At the ML-r²SCAN level, Be2MgH6 (space group I-42d) shows an isotopically pure average lattice thermal conductivity at 300 K (r2SCAN, BTE) of 7 W/m·K.
At the ML-r2SCAN+rVV10 level, AlFeY3S7 (space group P63) shows an isotopically pure average lattice thermal conductivity at 300 K (r2SCAN, BTE) of 1.1 W/m·K.
At the ML-r2SCAN+U level, MnAgKO2 (space group Cccm) (evaluated at temperature T = 300 K) shows an isotopically pure lattice thermal conductivity of 1.8 W/m·K.
According to ML-r2SCAN+rVV10, In3AgSb2Te2 (space group P-4m2) (evaluated at temperature T = 300 K) has an isotopically pure lattice thermal conductivity of 2.5 W/m·K.
At the ML-r2SCAN+U level, VCrFe2O6 (space group R3) (evaluated at temperature T = 300 K) shows an isotopically pure lattice thermal conductivity of 13 W/m·K.
At the ML-r²SCAN level, Cd4Ca2SbP3O16 (space group P1) (evaluated at temperature T = 300 K) shows an isotopically pure lattice thermal conductivity of 1.2 W/m·K.
At the ML-r2SCAN+rVV10 level, Cu2CdGeTe4 (space group I-42m) (at 300 K) shows an isotopically pure lattice thermal conductivity of 5 W/m·K.
According to ML-r2SCAN+rVV10, Al2GeSe4 (space group C2) (evaluated at temperature T = 300 K) has an isotopically pure lattice thermal conductivity of 1.9 W/m·K.
According to ML-r²SCAN, ZrTl2O3 (space group Amm2) (evaluated at temperature T = 300 K) has an isotopically pure lattice thermal conductivity of 1.8 W/m·K.
At the ML-r²SCAN level, BeAl2CdGa4Bi2S14 (space group Cm) shows an isotopically pure average lattice thermal conductivity at 300 K (r2SCAN, BTE) of 1.5 W/m·K.
According to ML-r2SCAN+rVV10, NbSiTe4Se4 (space group P21) has an isotopically pure average lattice thermal conductivity at 300 K (r2SCAN, BTE) of 1.0 W/m·K.
According to ML-r2SCAN+rVV10, InLaS3 (space group Pnma) (evaluated at temperature T = 300 K) has an isotopically pure lattice thermal conductivity of 2.1 W/m·K.
According to ML-r2SCAN+U, CrCoMn2O6 (space group R-3) (evaluated at temperature T = 300 K) has an isotopically pure lattice thermal conductivity of 20 W/m·K.
According to ML-r²SCAN, Tl2CdZnF6 (space group P4/mmm) (at 300 K) has an isotopically pure lattice thermal conductivity of 1.1 W/m·K.
According to ML-r²SCAN, BiCd(OH)Te2·5H2O (space group Cm) (evaluated at temperature T = 300 K) has an isotopically pure lattice thermal conductivity of 1.4 W/m·K.
At the ML-r²SCAN level, Fe2YNaCs2O6 (space group P21/c) shows an isotopically pure average lattice thermal conductivity at 300 K (r2SCAN, BTE) of 1.7 W/m·K.
According to ML-r²SCAN, CuLu3O5 (space group P31m) (evaluated at temperature T = 300 K) has an isotopically pure lattice thermal conductivity of 7 W/m·K.
According to ML-r²SCAN, Hg2ZrRb2KCl10 (space group P-1) has an isotopically pure average lattice thermal conductivity at 300 K (r2SCAN, BTE) of 0.31 W/m·K.
At the ML-r²SCAN level, Sc3MgGeN5 (space group P3m1) (evaluated at temperature T = 300 K) shows an isotopically pure lattice thermal conductivity of 17 W/m·K.
At the ML-r²SCAN level, Cu4Tl3AuAs2O12 (space group C2/m) (evaluated at temperature T = 300 K) shows an isotopically pure lattice thermal conductivity of 0.7 W/m·K.
At the ML-r²SCAN level, Ga2AlLi3B2As6 (space group P-1) (evaluated at temperature T = 300 K) shows an isotopically pure lattice thermal conductivity of 4 W/m·K.
According to ML-r²SCAN, Nb8Zn15CdN24 (space group P1) (evaluated at temperature T = 300 K) has an isotopically pure lattice thermal conductivity of 17 W/m·K.
At the ML-r²SCAN level, TiYO3F (space group C2/m) (evaluated at temperature T = 300 K) shows an isotopically pure lattice thermal conductivity of 4 W/m·K.
According to ML-r2SCAN+D4, SiAsSe (space group P-1) has an isotopically pure average lattice thermal conductivity at 300 K (r2SCAN, BTE) of 7 W/m·K.